Estimates from a network trained on simulations for real and hypothetical materials (not calculations)

- Br₄O₃P₂ [No. 63], (100) surface: ML-r2SCAN+rVV10 surface energy 0.12 J/m²
- single-layer GeSe supported on Ir (100): ML-r2SCAN+rVV10 unrelaxed work of separation 3.39 J/m²
- YPt2Al5 [Immm]: ML-DFT (r2SCAN) shear modulus 57 GPa
- Na2Mg3Zn3Be4Sc2S14 [Pm]: ML-HSEsol energy of formation -1.40 eV per atom
- Ag8Zn4CrSc3F28 [P21], (001) surface: ML-DFT (r2SCAN) surface energy 0.48 J/m²
- Pt (111) coating on ZnO (112̄0): ML-r2SCAN+rVV10 with HSE06 band edges electron barrier 0.63 eV
- La₃O₂SnTe₃ [No. 1]: ML-DFT (r2SCAN) hole mass 0.85 m_e
- As₂FrO₈Ta [No. 12]: ML-DFT (r2SCAN) mean electron mass 1.04 electron masses
- amorphous tantalum barium hafnium oxide (Ta₀.₈₁Ba₀.₁₁Hf₀.₀₈O₂.₂₉₅): ML-r2SCAN+rVV10 (remark: a learned potential made the glass) density 7.51 g/cm³
- Ba₂InSbTe₅ [No. 62]: ML-r2SCAN+rVV10 mean electron mass 0.37 electron masses
- CuGa₅O₁₀Tb [No. 72], absolute temperature 300 K: ML-DFT (r2SCAN) isotopically pure lattice thermal conductivity 5.3 W/(m K)
- P4₂/mnm IrO₂ (101) on Pmn2₁ Cu₂ZnSiS₄ (010): ML-r2SCAN+rVV10 (remark: this method failed a lab check) work of separation 1.03 J/m²
- R3̄ MnTiO₃ (011̄2) grown on R3̄m MgCN₂ (011̄2): ML-r2SCAN+rVV10 with HSE06 band edges valence offset (film less substrate) 0.55 eV
- ordered Mg₀.₇₅Hg₀.₂₅S [No. 31], Ni substituting for Mg (Ni(Mg)): ML-r2SCAN with HSE06 band edges (remark: further charges may be stable) transition level above valence band (+1/0) 0.72 eV
- Ga₂AsP/a-Ta₀.₈Si₀.₂O₂.₄ interface: ML-r2SCAN with hybrid band edges (remark: a learned potential made the glass; this method failed a lab check) electron barrier 0.83 eV
- film of I4₁/amd WB (001) on R3̄m KLaO₂ (0001): ML-r2SCAN+rVV10 with HSE06 band edges (remark: this method failed a lab check) electron barrier 4.35 eV
- MgBe₃AlHC₂S [No. 186]: ML-G0W0 with spin-orbit coupling estimated band gap 2.88 eV
- Cd₂Cl₁₂GaInRb₂ [No. 149]: ML-r2SCAN+rVV10 estimated band gap 3.99 eV
- Rh₃Se₈/3C-SiC (110): ML-r2SCAN with HSE06 band edges (remark: this method failed a lab check) electron barrier 0.31 eV
- Ti₂In₅/CdSe (0001): ML-DFT (r2SCAN) interface energy 0.24 J/m²
- AgHf₂Ta [No. 123]: ML-DFT (r2SCAN) resistivity at 300 K 27.5 μΩ cm
- Cd₃NaSb₂Ta₆Tm [No. 156]: ML-DFT (r2SCAN) shear modulus 30.0 GPa
- amorphous Al0.8Sc0.2O1.5 on monolayer MoTe2: ML-r2SCAN with hybrid band edges (remark: a learned potential made the glass; this method failed a lab check) electron barrier 1.80 eV
- Ca3Ga7Si14Sb3Au22 [R3], Ga and Au on each other's sites, charge: 0: ML-DFT (r2SCAN) energy to exchange two nearby atoms 0.24 eV
- EuMgS₃Tb [No. 63]: ML-PBEsol+U electronic permittivity 6.54
- ZnMg3Se4 [P-43m], Mg and Zn on each other's sites, charge: 0: ML-DFT (r2SCAN) energy to exchange two nearby atoms -0.07 eV
- (B,Tb)Ox-inserted amorphous SiO₂/HfO₂ (inserted cations: 75% B, 25% Tb): ML-DFT (r2SCAN) (remark: a learned potential made the glass; this method failed a lab check; the HfO2 is largely crystalline) threshold shift -0.235 V
- AlAs₃Ba₃ [No. 62]: ML-r2SCAN+rVV10 hole mass 1.05 m_e
- Cu₄Pd₃Zn₉ [No. 139]: ML-DFT (r2SCAN) plasma frequency 7.02 eV
- S in the Cu matrix (T = 650 K): ML-DFT (r2SCAN) free energy of segregation to grain boundaries -0.97 eV
- amorphous Ti55Si27Ge18 oxide: ML-r2SCAN+rVV10 (remark: a learned potential made the glass) density 3.33 g/cm³
- a-Ga-S-Sb-Si (10 at.% S, 7 at.% Sb and 5 at.% Si, balance Ga): an ML model of a learned potential density 4.68 g/cm³